{"compound": "largely disordered Tl3W deposited on a-HfO2, with 7 O/nm² at the interface", "method": "ML-r²SCAN", "remark": "a learned potential made the glass", "rigid work of separation [J m-2]": 2.29}
{"compound": "hexagonal KFS2", "space_group": "P63/mmc, no. 194", "system": "evaluated at temperature T = 300 K", "method": "ML-r²SCAN", "lattice thermal conductivity without isotope scattering [W m-1 K-1]": 1.17}
{"compound": "stack with a mixed oxide of boron (75%) and ytterbium (25%) between amorphous SiO2 and amorphous HfO2", "method": "ML-r²SCAN", "remark": "a learned potential made the glass; this method failed a lab check; the HfO2 is largely crystalline", "ΔVt [V]": -0.160}
{"compound": "orthorhombic Ni(O2)Y", "space_group": "C2221, no. 20", "method": "ML-r²SCAN+U", "remark": "without LO-TO splitting", "maximum zone-center phonon frequency (no LO-TO splitting) [cm^-1]": 661}